MnPF4 [I4_1/amd, No. 141] | ML-r²SCAN+U (remark: without LO-TO splitting) | top zone-centre optical mode: 773 1/cm
ordered InAs0.75P0.25 [P-43m, No. 215], Mg incorporated on the In sublattice (Mg_In) | ML-r²SCAN+rVV10 with HSE06 band edges (remark: further charges may be stable) | E(−/0) - E_VBM: 0.03 eV
TiAl(101) on Pb-ended PbTiO3(100) (tetragonal perovskite structure) | ML-r²SCAN+rVV10 with HSE06 band edges | electron barrier height: 0.59 eV
amorphous Tm0.5Zn0.5O0.91P0.23 on GaN | ML-r²SCAN with hybrid band edges (remark: a learned potential made the glass; this method failed a lab check; 4f levels left out) | E_c(insulator) - E_c(semiconductor): 0.69 eV
SrNiHf2N4 (strontium nickel hafnium nitride) [Cmcm, No. 63] | ML-DFT (r2SCAN) | predicted band gap E_g: 0.00 eV
Fm-3m Al(100) on Pnma MgB4(001) | ML-r²SCAN+rVV10 with HSE06 band edges (remark: this method failed a lab check) | electron barrier height: 0.74 eV
CuCr2Te4 [Fd-3m], neutral Cr vacancy, Cr-rich | ML-r²SCAN+rVV10 | formation enthalpy: 2.86 eV
amorphous (Ta2O5)0.558(La2O3)0.212(HfO2)0.23 | ML-r²SCAN+rVV10 (remark: a learned potential made the glass) | E-modulus: 93 GPa
1L-Bi2Te3 supported on Mo(100) | ML-r²SCAN+rVV10 with HSE06 band edges (remark: this method failed a lab check) | electron barrier height: -0.63 eV
ZrRhNb3 intermetallic [I4mm, No. 107], (110) surface plane | ML-DFT (r2SCAN) | surface energy σ: 2.13 J m⁻²
Ba8Al6AsSe15I [C2/m, No. 12] | ML-hybrid DFT (HSE06) | predicted band gap E_g: 3.09 eV
Na2Li6Mg3BeH16 [P-1, No. 2] | ML-DFT (r2SCAN) | ε(0): 10.4